Surrogate-model predictions

ML-predicted HSE06 gives the Hf_Si–P_O complex in alpha-quartz SiO2 (remark: shallow levels aren't counted) a transition level below conduction band (+3/+2) of 6.63 eV.
ML-estimated HSE06 gives Se on O's site next to a vacancy of O in θ-Al2O3 [C2/m] (remark: shallow levels aren't counted) a transition level below conduction band (0/-1) of 0.21 eV.
surrogate HSE06 gives C on O's site next to P on Hf's site in monoclinic HfO2 [P21/c] (remark: shallow levels aren't counted) a transition level below conduction band (+5/+3) of 3.48 eV.
ML-predicted HSE06 predicts that the Sr_Si–Zr_Hf complex in zircon-type HfSiO4 (remark: shallow levels aren't counted) has a transition level below conduction band (0/-1) of 5.27 eV.
surrogate HSE06 predicts that Y on La's site next to interstitial Na in hexagonal La2O3 [P-3m1] (remark: shallow levels aren't counted) has a transition level below conduction band (0/-1) of 0.15 eV.
surrogate HSE06 gives the Be_i–Li_i complex in cubic GaAs (remark: shallow levels aren't counted) a transition level below conduction band (+3/+1) of 0.77 eV.
ML-estimated HSE06 predicts that the N_O–Sr_Ge complex in tetragonal GeO2 (remark: shallow levels aren't counted) has a transition level below conduction band (0/-1) of 2.11 eV.
ML-estimated HSE06 gives the Pd_Si–Cu_i complex in diamond cubic Si [Fd-3m] (remark: shallow levels aren't counted) a transition level below conduction band (0/-1) of 0.29 eV.
estimated HSE06 predicts that the In_Mo–W_Mo complex in molybdenite (MoS2) [P63/mmc] (remark: shallow levels aren't counted) has a transition level below conduction band (-1/-2) of 0.98 eV.
ML-HSE06 gives the La_Ti–P_Ti complex in rutile TiO2 (remark: shallow levels aren't counted) a transition level below conduction band (+1/0) of 2.87 eV.
ML-predicted HSE06 predicts that the Al_Zn–Mg_In complex in ZnGaInO4 [P2/m] (long-range-ordered alloy) (remark: shallow levels aren't counted) has a transition level below conduction band (+1/0) of 2.82 eV.
estimated HSE06 predicts that C on B's site next to Li on B's site in h-BN [P63/mmc] (remark: shallow levels aren't counted) has a transition level below conduction band (0/-1) of 3.76 eV.